ML-HSE06 with spin–orbit coupling predicts that the Sn1−xGex (x = 0.125)–Si1−xGex (x = 0.78125) heterointerface on a (001) Si0.25Ge0.75 substrate (remark: this method failed a lab check) has a VBO (Sn0.875Ge0.125 relative to Si0.21875Ge0.78125) of 0.69 eV.

ML-r²SCAN+rVV10 with HSE06 band edges predicts that Pm-3m VRh3(110) on Pna21 BeSiN2(100) (remark: this method failed a lab check) has a Φ_Bn of 3.68 eV.

ML-r²SCAN+rVV10 predicts that the (11-26) surface of Na6KSc14Sb7S14 in R-3 has an IP of 4.00 eV.

ML-r²SCAN predicts that the (12-32) surface of Sr3Rh2Zn in R-3c has a work function Φ of 2.56 eV.